Estimates, from a fitted model

# ML-estimated formation enthalpy per atom [eV/atom]; ML-estimated volume per atom [Å³]; ML-estimated Debye temperature θ_D [kelvin]
VGa -0.30 14.27 444
Ir2Al5 -0.77 14.96 421
TaNaCs2Cl6 -2.01 28.7 166
Sr3LaF9 -4.29 15.42 373
FeBrO -1.25 18.41 234
La2Hf1.47Ce0.53O7 -3.86 14.43 416
Nd0.1Eu0.9BS3O12 -2.04 12.88 353
Cs3NaW2O8 -2.34 20.5 200
H4Mo2S10Si -0.46 19.86 228
GdO13 -0.51 14.83 244
CeIn -0.58 29.7 179
IrPt3 0.06 14.75 271
In5KTe8 -0.51 35.8 143
Bi3Ca2 -0.73 31.7 161
Sn3Pr5 -0.79 31.2 211
molybdenum dibromide (MoBr2) -0.74 28.8 131
Cu2Sc6BaSe5S3 -1.70 20.9 311
Rb2O5 -0.81 19.68 186
Sm0.98La0.02CoO2.982 -2.61 10.63 479
RbTlSi3C4 0.00 15.32 402
Nb1.76Ru0.24 -0.12 17.38 328
titanium orthosilicate (TiSiO4) -3.20 10.76 727
Rh3Tl (#166) 0.02 15.41 224
Fe4ScSi -0.37 13.15 474
Ni9Pt2Ta -0.22 12.00 370
AgKS -0.79 24.4 224
Cu3Mn5 -0.01 13.51 387
AsPd -0.40 16.76 240
ytterbium difluoride (YbF2) -4.04 14.59 324
Sb2F5 -2.29 16.73 211
Sn0.75V0.25S1.043 -0.62 22.5 229
MoYAs3 -0.77 19.25 334